# ML estimates for known or invented materials (not simulated directly)

* Mg4NiRh [P6222, hexagonal], (11-26) facet: ML-RPBE electron work function 3.63 eV